Properties predicted by machine learning for possibly hypothetical materials.

formula & symmetry & system & method & remark & result \\
\hline
orthorhombic LaY$_{3}$Se$_{6}$ & Pca2$_{1}$, orthorhombic & selenium vacancy hopping, ion charge: -2, path: the easiest & ML-HSE06 on a learned potential's paths & - & migration barrier 1.06 eV \\
Ta$_{2}$Si on a c-BN(001) substrate & - & - & ML-r²SCAN & - & interface energy 4.13 J/m² \\
tetragonal NbP(101)/rhombohedral BaTiO$_{3}$(11$\bar{2}$0) stack & - & - & ML-r2SCAN+rVV10 with HSE06 band edges & this method failed a lab check & electron barrier 0.21 eV \\
tetragonal SrAg$_{2}$P$_{2}$ & I4/mmm, tetragonal & - & ML-r²SCAN & - & phonon-limited resistivity at 300 K 39.3 μΩ cm \\
monoclinic Co$_{3}$PdGe$_{4}$ & P2$_{1}$/m, monoclinic & - & ML-r²SCAN & - & phonon-limited resistivity at 300 K 26.6 μΩ cm \\
monoclinic CoNi$_{4}$Rh$_{6}$S$_{16}$ & P2$_{1}$/c, monoclinic & - & ML-r²SCAN & - & energy of formation -0.57 eV/atom \\
amorphous Zr26Te32Se42 & - & - & ML-r²SCAN & a learned potential made the glass & static dielectric constant 22.1 \\
SrSi6N8 & Imm2 & S on N's site & ML-HSE & further charges may be stable & transition level above valence band (0/-1) 3.93 eV \\